| crystal | space group | case | method | remark | (0/+1) defect level above the top of the valence band [eV] |
|---|---|---|---|---|---|
| scandium vanadate (ScVO$_{4}$) | Cmcm, No. 63 | substitutional chlorine impurity at the oxygen site | ML-r2SCAN with HSE06 band edges | further charges may be stable | 3.2 |
| LiCaP | Pm | P on Li's site | ML-HSE06 | further charges may be stable | 0.9 |
| O$_{2}$SSe$_{3}$Sr$_{6}$ | P$\bar{1}$, No. 2 | vacancy on the sulfur sublattice | ML-r2SCAN with HSE06 band edges | further charges may be stable | 2.8 |
| BeHgSe$_{2}$ | I$\bar{4}$2d, No. 122 | substitutional bromine impurity at the selenium site | ML-HSE06 | further charges may be stable | 1.9 |
| IrPS | P2$_{1}$/c, No. 14 | vacancy on the sulfur sublattice | ML-r2SCAN with HSE06 band edges | further charges may be stable | 0.8 |
| Gd5O2NS4 | C2/m | O vacancy | ML-DD-RSH-CAM | further charges may be stable | 2.5 |
| ordered Mg$_{0.75}$Zn$_{0.25}$O | P$\bar{4}$3m, No. 215 | substitutional carbon impurity at the oxygen site | ML-r2SCAN with HSE06 band edges | further charges may be stable | 2.2 |
| HfMgN$_{2}$ | I4$_{1}$/amd, No. 141 | substitutional zinc impurity at the magnesium site | ML-r2SCAN with HSE06 band edges | further charges may be stable | 0.0 |